Estimates for ideal, clean interfaces

formula  method  remark  work of separation [J/m²]
tetragonal ZrO<sub>2</sub>(001) on top of hexagonal InN(10-10)  surrogate r2SCAN+rVV10  -  1.28
hexagonal La(0001) on top of hexagonal YB<sub>2</sub>(10-11)  surrogate r2SCAN+rVV10  -  2.19
rhombohedral RbTbS<sub>2</sub>(10-14) on top of orthorhombic ZrO<sub>2</sub>(210)  surrogate r2SCAN+rVV10  -  1.12
orthorhombic FeSe<sub>2</sub>(101) on top of cubic HgF<sub>2</sub>(110)  surrogate r2SCAN+rVV10  -  1.14
Cmcm HfSi2(021) on P63/mcm Zr5Si3(10-10)  surrogate r2SCAN+rVV10  -  3.38
cubic LuRh<sub>2</sub>(110) on top of hexagonal Co(0001)  surrogate r2SCAN+rVV10  -  3.55
Im-3m Li(111) on R-3m RbSmS2(10-14)  surrogate r2SCAN+rVV10  this method failed a lab check: work of separation  1.02
cubic ScRh<sub>3</sub>(100) on top of tetragonal Hf<sub>3</sub>Si<sub>2</sub>(111)  surrogate r2SCAN+rVV10  -  5.33
cubic La(110) on top of cubic CoAl(110)  surrogate r2SCAN+rVV10  -  2.72
cubic ScAl<sub>3</sub>(111) on top of cubic YPd<sub>3</sub>(111)  surrogate r2SCAN+rVV10  -  3.36
cubic TaN(100) on top of orthorhombic BaAg<sub>2</sub>(011)  surrogate r2SCAN+rVV10  -  1.08
cubic Nb<sub>3</sub>Ge(111) on top of hexagonal YGa<sub>2</sub>(11-20)  surrogate r2SCAN+rVV10  -  3.29
P63/mmc V2GaC(0001) on Pnnm Pd2B(010)  surrogate r2SCAN+rVV10  -  4.05
Hf(0001) on V2O5(001) (shcherbinaite structure)  surrogate r2SCAN+rVV10  this method failed a lab check: a work of adhesion's change between two substrates  4.64
orthorhombic BeAl<sub>2</sub>O<sub>4</sub>(100) on top of hexagonal PbI<sub>2</sub>(0001) [4H polytype]  surrogate r2SCAN+rVV10  -  0.36
R-3m Ge4As2Te7(0001) on F-43m GaN(111)A  surrogate r2SCAN+rVV10  -  1.17
cubic ZrRh<sub>3</sub>(100) on top of cubic Nb(100)  surrogate r2SCAN+rVV10  -  5.3
cubic SrZrO<sub>3</sub>(110) on top of orthorhombic BaPdS<sub>2</sub>(110)  surrogate r2SCAN+rVV10  -  0.81
orthorhombic V<sub>2</sub>C(111) on top of hexagonal Pt<sub>2</sub>Ge(10-11)  surrogate r2SCAN+rVV10  -  4.33
cubic Rb<sub>2</sub>Se(111) on top of cubic ZnS(110)  surrogate r2SCAN+rVV10  -  0.21
orthorhombic CoGe<sub>2</sub>(201) on top of hexagonal HfB<sub>2</sub>(0001)  surrogate r2SCAN+rVV10  -  4.65
tetragonal Ti<sub>5</sub>Te<sub>4</sub>(100) on top of cubic Ba<sub>3</sub>SnO(111)  surrogate r2SCAN+rVV10  -  0.91
Cccm SrGa2Te4(010) on P63mc ZnO(0001)A  surrogate r2SCAN+rVV10  -  1.04
Cmcm Nb2B3(010) on P63mc ZnO(10-10)  surrogate r2SCAN+rVV10  this method failed a lab check: work of separation  2.36
tetragonal NbPd<sub>3</sub>(001) on top of orthorhombic Bi<sub>2</sub>TeO<sub>5</sub>(100)  surrogate r2SCAN+rVV10  this method failed a lab check: work of separation  2.38
TiSi<sub>2</sub>(010) (Cmcm) on top of orthorhombic TiSi(110)  surrogate r2SCAN+rVV10  -  2.95
monoclinic CuAl(001) on top of cubic ThO<sub>2</sub>(111)  surrogate r2SCAN+rVV10  this method failed a lab check: work of separation  1.2
Fm-3m Cu(110) on Cmce CoGe2(111)  surrogate r2SCAN+rVV10  -  2.8
cubic NiSi<sub>2</sub>(110) on top of hexagonal La(0001)  surrogate r2SCAN+rVV10  -  2.75
monoclinic As<sub>2</sub>Se<sub>3</sub>(010) on top of tetragonal InGaAs<sub>2</sub>(100) [zincblende (110)]  surrogate r2SCAN+rVV10  -  0.4
Sr(111)/NiGe(111) interface  surrogate r2SCAN+rVV10  this method has passed no lab check, and failed one on pairs that react  1.92
cubic LaNi<sub>2</sub>(100) on top of orthorhombic Ca<sub>2</sub>Sn(001)  surrogate r2SCAN+rVV10  this method failed a lab check: work of separation  1.78